Estimates for ideal, clean interfaces

According to ML-r2SCAN+rVV10, a NbIr3(100) (Pm-3m)/Sb(0001) (R-3m) junction has a work of separation of 2.85 J/m². At the ML-r2SCAN+rVV10 level, a Zr3Al3C5(0001) (P63/mmc)/Ti3AlN(100) (Pm-3m) junction shows a work of separation of 2.78 J/m². At the ML-r2SCAN+rVV10 level, Co(0001) in contact with α-cristobalite-type SiO2(111) (remark: this method failed a lab check: a work of adhesion's change between two substrates) shows a work of separation of 0.92 J/m². According to ML-r2SCAN+rVV10, Im-3m W(111) on Pm-3m MgPd(111) has a work of separation of 4.76 J/m². At the ML-r2SCAN+rVV10 level, a Cu3Sn(001) (Pmmn)/ZrTe2(0001) (P-3m1) junction shows a work of separation of 0.48 J/m². According to ML-r2SCAN+rVV10, a Co2Si(001) (Pnma)/ZnF2(101) (P42/mnm) junction (remark: this method failed a lab check: work of separation) has a work of separation of 0.96 J/m². According to ML-r2SCAN+rVV10, Fm-3m ThSe(100) on Fm-3m BaSe(100) (remark: this method failed a lab check: work of separation) has a work of separation of 0.38 J/m². At the ML-r2SCAN+rVV10 level, a Hf2S(0001) (P63/mmc)/AlInP2(112) (P-4m2) [zincblende (110)] junction (remark: this method failed a lab check: work of separation) shows a work of separation of 2.79 J/m².